{"compound": "Na3Li3As2", "space_group": "P-3m1", "method": "ML-HSE06, on the structure from r²SCAN+rVV10", "high-frequency dielectric constant (HSE06)": 6.44}
{"compound": "PbMo4Re2Se8", "space_group": "P-1", "method": "ML-HSE06, on the structure from r²SCAN+rVV10", "high-frequency dielectric constant (HSE06)": 14.5}
{"compound": "Ba(BF₄)(PF₆)", "space_group": "C2/m", "method": "ML-hybrid DFT (HSE06)", "electronic contribution to the dielectric constant": 1.86}
{"compound": "Gd3Y5O12", "space_group": "P42212", "method": "ML-r²SCANh", "electronic contribution to the dielectric constant": 3.67}